Surrogate-model predictions

estimated r2SCAN+rVV10 run on cubic BaMoO3(111)/hexagonal Tc(10-11) finished: work of separation = 3.85 J/m²
estimated r2SCAN+rVV10 run on tetragonal ZrSiSe(001)/cubic Cu3Au(100) finished: work of separation = 1.52 J/m²